Surrogate-model predictions

Q: What does estimated HSE06 give for a nearest-neighbor pair of Nb replacing an Al atom and Cl at an O site in α-Al2O3 (R-3c)?
A: The pair binding energy at total charge +1 is 0.44 eV.

Task: estimate the ML-predicted HSE06 result for Li on the Ga site next to Na in place of one Ga atom in crystalline InGaZnO4, with Ga and Zn ordered in rows.
Answer: binding energy evaluated at mid-gap -0.43 eV

Task: estimate the ML-estimated HSE06 result for a vacancy left by a missing In atom and O at an interstitial site side by side in bixbyite In2O3.
Answer: reaction energy gain for v_In(0) + O_i(0) → v_In–O_i(0) 1.52 eV

Q: What does estimated HSE06 give for Ge on the W site next to a vacant W site in 2H-WSe2 (P63/mmc)?
A: The binding energy (Fermi level at mid-gap) is 0.41 eV.

Task: estimate the ML-HSE06 result for the 1NN complex of the V_Hf defect with a vacancy left by a missing Hf atom in monoclinic HfO2 (P21/c).
Answer: fixed-charge binding energy for v_Hf(-1) + v_Hf(-1) → v_Hf–v_Hf(-2) 1.62 eV

Q: What does estimated HSE06 give for Ti on Ga's site next to interstitial C in zinc-blende GaSb?
A: The binding energy at E_F = the conduction band's bottom is 1.02 eV.

Q: What does estimated HSE06 give for one F atom in an interstitial position paired with P substituting for O at nearest-neighbour distance in hafnon, HfSiO4?
A: The pair binding energy at total charge -2 is 0.06 eV.

Task: estimate the ML-estimated HSE06 result for Zn on Si's site next to interstitial Co in zinc-blende SiGe (F-43m) (an ordered alloy).
Answer: charge-conserving binding energy for Zn_Si(-1) + Co_i(+1) → Zn_Si–Co_i(0) 0.72 eV